1. LiTl2Sb3F12 (R-3m): ML-r2SCAN+U mean electron mass 1.49 m_e
2. amorphous (SiO2)0.545(CaO)0.235(TiO2)0.15(Al2O3)0.07: ML-r2SCAN+rVV10 (remark: a learned potential made the glass) formation energy -3.15 eV/atom
3. IrMo on amorphous HfSiO4 with 7 O/nm² between them: ML-r2SCAN (remark: a learned potential made the glass) unrelaxed work of separation 1.46 J/m²
4. amorphous SiO2/HfO2 interface modified by an oxide layer of 75 at.% B and 25 at.% Th on a cation basis: ML-r2SCAN (remark: a learned potential made the glass; this method failed a lab check; the HfO2 is largely crystalline) threshold shift -0.261 V
5. a-ZrO2 with a largely disordered AlIr overlayer: ML-r2SCAN (remark: a learned potential made the glass; this method failed a lab check) effective work function 4.07 eV
6. InK3As2 (P42/nmc), (210) surface plane: ML-r2SCAN surface energy 0.29 J/m2
7. Sb in the Ta matrix (T = 400 K): ML-r2SCAN free energy of segregation to grain boundaries -0.76 eV
8. ordered Zn0.75Mg0.25S (I-42m): ML-r2SCAN, without spin-orbit coupling, over all directions mean electron mass 0.223 m_e